Neither calculated nor measured, every value below is a machine-learned model's estimate of what the named method would find. Some random noise has been added.

Going by ML-predicted hybrid DFT (HSE06), the binding energy (positive if they attract) (between neutral defects) for Co on Ti's site next to Ge on Ti's site in anatase TiO2 (I41/amd) should be about 0.61 eV.
We consider a vacancy whose nearest neighbours include one Al and one Bi in Si-I (remark: all defects neutral), for which the ML-predicted hybrid DFT (HSE06) total binding energy is 3.48 eV.
ML-predicted hybrid DFT (HSE06) | the Fe–vacancy complex (Fe$_{\mathrm{Si}}$–V$_{\mathrm{Si}}$) in β-trisilicon tetranitride | binding energy (positive if they attract) (between neutral defects) | 2.9 eV
Estimated binding energy (> 0 is attractive) for neutral pair from neutral constituents for the (C_i + O_i) complex in 4H-silicon carbide (P63mc) (ML-predicted hybrid DFT (HSE06)): about 2.05 eV.
Estimated pair binding energy (neutral pair from neutral constituents, positive means attraction) for the Br_N–Sb_Si pair in β-Si3N4 (ML-predicted hybrid DFT (HSE06)): 4.2 eV.
The value we adopt for the ML-predicted DFT (r2SCAN) interfacial dopant segregation energy of N on a host lattice site at the interface that SiGe (001) forms with V (remark: an idealized interface) is -3.79 eV.
If you need the segregation energy for an interstitial O atom at the interface between a-Al2Ti2O7 and Si (001) (remark: an idealized interface; a learned potential made the glass), ML-predicted DFT (r2SCAN) gives -1.3 eV.
Using ML-predicted DFT (r2SCAN), we find that the segregation energy (energy change on moving the dopant from inside the semiconductor to its most stable interface site) for the HfGe2 (C49)/Si (001) heterointerface hosting a substitutional Ge atom (remark: an idealized interface) is about -0.6 eV.
For the segregation energy of the Ru_i defect at the plane of contact between Rh2Si and Si (111) (remark: an idealized interface), ML-predicted DFT (r2SCAN) yields about -2.5 eV.
